Machine-learning estimates for possibly hypothetical materials

[ML-HSE06 + SOC] In0.5625Ga0.4375As0.625P0.375/GaAsP (18.75% P) heterojunction, pseudomorphic on AlAs0.875Sb0.125(001) (remark: this method failed a lab check): electron barrier from the first layer into the second = 0.26 eV
[ML-PBEsol + SOC] W2Si (I4/mcm): phonon-limited resistivity at 300 K = 36.8 μΩ cm
[ML-r2SCAN] BaMg4W4 (I4/m): plasma frequency = 2.93 eV
[ML-r2SCAN with HSE06 band edges] In2SnMoO8 (Cmmm, no. 65), substitutional Ga on the Sn site (GaSn) (remark: further charges may be stable): transition level above valence band (0/-1) = 0.78 eV